Machine-learning estimates, not calculations

Sc(0001) on TiC(001) (rock salt structure); ML-r²SCAN+rVV10 (remark: this method has passed no lab check, and failed one on pairs that react); work of separation 3.16 J/m²
Fm-3m Pt(111) on P42/mnm GeO2(110); ML-r²SCAN+rVV10 (remark: this method failed a lab check: work of separation); work of separation 1.04 J/m²
orthorhombic KAs(001) with a cubic AlP(110) overlayer; ML-r²SCAN+rVV10; work of separation 0.4 J/m²
tetragonal CuGaS2(110) with a cubic Li2Se(110) overlayer; ML-r²SCAN+rVV10; work of separation 0.56 J/m²
ferroelectric orthorhombic ZrO2(100) with a perovskite GdGaO3(100) overlayer; ML-r²SCAN+rVV10; work of separation 2.13 J/m²
hexagonal Tc(0001) with an α2-Ti3Al(10-10) overlayer; ML-r²SCAN+rVV10; work of separation 4.99 J/m²
film of Tl(0001) on NbN(110) (rock salt structure); ML-r²SCAN+rVV10 (remark: this method has passed no lab check, and failed one on pairs that react); work of separation 1.68 J/m²
NaTl-type LiGa(111) with a cubic DyH2(111) overlayer; ML-r²SCAN+rVV10; work of separation 1.04 J/m²
P63/mmc Ru(10-10) on I4/mcm Zr2Ni(101); ML-r²SCAN+rVV10; work of separation 5 J/m²
tetragonal VNi3(112) with an orthorhombic PtGe2(110) overlayer; ML-r²SCAN+rVV10; work of separation 3.08 J/m²
CaCu5-type ThIr5(0001) with a hexagonal Zn(0001) overlayer; ML-r²SCAN+rVV10; work of separation 3.87 J/m²
Pnma PtGe(011) on R32 Ni3Se2(10-11); ML-r²SCAN+rVV10; work of separation 1.14 J/m²
tetragonal SrHBr(001) with a cubic TbHg(100) overlayer; ML-r²SCAN+rVV10 (remark: this method failed a lab check: work of separation); work of separation 0.55 J/m²
1:2 ordered perovskite Ba3MgNb2O9(0001) with a loellingite FeAs2(010) overlayer; ML-r²SCAN+rVV10; work of separation 0.63 J/m²
cubic InP(110) with a fcc Ni(100) overlayer; ML-r²SCAN+rVV10 (remark: this method failed a lab check: work of separation); work of separation 2.95 J/m²
hexagonal WC(10-10) with an AlB2-type YbSi2(11-20) overlayer; ML-r²SCAN+rVV10; work of separation 2.81 J/m²